These calculated values have been blurred a little, so none is exact

approximate hybrid DFT (HSE06) predicts that migration of the gallium interstitial in 4H-silicon carbide (P6₃mc) (+1 charge state) has an E_mig within the (0 0 1) plane of 1.78 eV.